1. AgIn2AlO5 (P-6m2), Cl on O's site, in the growth that favours it most: ML-r2SCAN with HSE06 band edges (remark: further charges may be stable) formation energy with Fermi level in mid gap 2.15 eV
2. Bi2O2(SO4) (C2/c), Zn interstitial (Zn(i)): an ML model of the study of a defect (r2SCAN, against HSE06's band edges) (remark: further charges may be stable) defect's formation energy in mid-gap, under the growth that favours it 2.58 eV
3. Cu2CdSiTe2Se2 (Fmm2), H interstitial (H(i)), under the most favorable growth conditions for the defect: ML-r2SCAN+rVV10 with HSE06 band edges (remark: further charges may be stable) formation energy with Fermi level in mid gap 1.64 eV
4. Y2ZrO5 (Pnma), Y vacancy (V(Y)), under the most favorable growth conditions for the defect: ML-r2SCAN with HSE06 band edges (remark: further charges may be stable) formation energy with Fermi level in mid gap 1.73 eV